Estimated by a model fitted to DFT

{"formula": "P6/mmm LaGa2(0001) on P6_3/mmc thulium(0001)", "xc": "estimated r²SCAN+rVV10", "work of separation [J/m²]": 3}
{"formula": "I-42d CaGeN2(001) on Pnma calcium orthogermanate (010)", "xc": "estimated r²SCAN+rVV10", "work of separation [J/m²]": 2.1}
{"formula": "Fm-3m Al(100) on P63/mmc Ta4AlC3(0001)", "xc": "estimated r²SCAN+rVV10", "work of separation [J/m²]": 4.1}
{"formula": "P63/mmc Ti3AlC2(0001) on Fm-3m YH2(110)", "xc": "estimated r²SCAN+rVV10", "work of separation [J/m²]": 1.9}
{"formula": "Fm-3m scandium arsenide (100) on P6_3/mmc copper(II) sulfide (0001)", "xc": "estimated r²SCAN+rVV10", "work of separation [J/m²]": 1.1}
{"formula": "P4/mmm SrNb4O6(001) on I4/mmm Ba2ZrO4(001)", "xc": "estimated r²SCAN+rVV10", "remark": "this method failed a lab check: work of separation", "work of separation [J/m²]": 2.4}
{"formula": "Fm-3m lead sulfide (100) on I4/mmm RbAgO(110)", "xc": "estimated r²SCAN+rVV10", "work of separation [J/m²]": 0.4}
{"formula": "Im-3m Cs(111) on Pm-3m TiRu(110)", "xc": "estimated r²SCAN+rVV10", "work of separation [J/m²]": 1}
{"formula": "Fd-3m Pd13Te3(111) on P-3m1 CaMg2Sb2(0001)", "xc": "estimated r²SCAN+rVV10", "remark": "this method failed a lab check: work of separation", "work of separation [J/m²]": 2.5}
{"formula": "P6_3/mmc vanadium phosphide (10-10) on I-42d copper indium telluride (001)", "xc": "estimated r²SCAN+rVV10", "remark": "this method failed a lab check: work of separation", "work of separation [J/m²]": 1.6}
{"formula": "P2_1/m PbTi3O7(001) on P-3m1 lanthanum oxide (0001)", "xc": "estimated r²SCAN+rVV10", "work of separation [J/m²]": 1.9}
{"formula": "Fddd TiGe2(111) on Cmce KO(110)", "xc": "estimated r²SCAN+rVV10", "remark": "this method failed a lab check: work of separation", "work of separation [J/m²]": 0.7}
{"formula": "P4/mmm CuAu(110) on P6/mmm vanadium diboride (10-12)", "xc": "estimated r²SCAN+rVV10", "work of separation [J/m²]": 3.3}
{"formula": "Pm-3m FeNi3(100) on P6_422 tantalum disilicide (10-11)", "xc": "estimated r²SCAN+rVV10", "work of separation [J/m²]": 4.9}
{"formula": "Im-3m V(100) on I4/mcm Hf2Si(101)", "xc": "estimated r²SCAN+rVV10", "work of separation [J/m²]": 3.7}
{"formula": "Pnnm platinum digermanide (110) on R-3m PtCoO2(01-12)", "xc": "estimated r²SCAN+rVV10", "work of separation [J/m²]": 1.6}
{"formula": "Im-3m tungsten(110) on Pnma barium disilicate (100)", "xc": "estimated r²SCAN+rVV10", "remark": "this method failed a lab check: work of separation", "work of separation [J/m²]": 0.2}
{"formula": "P63mc CdBr2(0001) [4H polytype] on F-43m ZnS(111)A", "xc": "estimated r²SCAN+rVV10", "work of separation [J/m²]": 0.2}
{"formula": "Pm-3m lead titanate (100) on I4/mmm Rb2HgO2(001)", "xc": "estimated r²SCAN+rVV10", "work of separation [J/m²]": 1.7}
{"formula": "I4/mmm La2BiO2(103) on P6_3/mmc osmium(0001)", "xc": "estimated r²SCAN+rVV10", "work of separation [J/m²]": 2.1}
{"formula": "Im-3m molybdenum(111) on Pnma hafnium monosilicide (001)", "xc": "estimated r²SCAN+rVV10", "work of separation [J/m²]": 3.6}
{"formula": "I-42d zinc cyanamide (100) on Pca2_1 Bi2MoO6(100)", "xc": "estimated r²SCAN+rVV10", "work of separation [J/m²]": 0.9}
{"formula": "Fm-3m Co2FeGa(100) on Fm-3m lithium oxide (111)", "xc": "estimated r²SCAN+rVV10", "remark": "this method failed a lab check: work of separation", "work of separation [J/m²]": 1}
{"formula": "Pm-3m TbHg(100) on Fm-3m hafnium nitride (100)", "xc": "estimated r²SCAN+rVV10", "work of separation [J/m²]": 2.4}